Crystal	Symmetry	System	Theory	Remark	Result
cubic W	Pm$\bar{3}$n	Pd as a dilute alloying solute	ML-r2SCAN	-	ΔH$_{sol}$ (elemental solute reference) 0.66 eV
P2$_{1}$/m TaSe$_{3}$ (10$\bar{1}$) on Cc Ga$_{2}$S$_{3}$ (010)	-	-	ML-r²SCAN+rVV10 with HSE06 band edges	this method failed a lab check	n-type SBH 1.96 eV
P6$_{3}$/mmc TaS$_{2}$ (0001)/Cmcm HfGe$_{2}$ (021) stack	-	-	ML-r²SCAN+rVV10	this method failed a lab check	ideal work of separation (W$_{sep}$) 0.79 J m-2
bilayer ZnTl2S4	-	-	ML-r²SCAN+rVV10	this method failed a lab check	work of adhesion (W$_{ad}$) 0.380 J m-2